Machine-learning estimates, not calculations

When I4/mcm Co2B(101) on Fm-3m Ir(111) is calculated with ML-r2SCAN+rVV10, the interface separation energy is 5.07 J/m^2.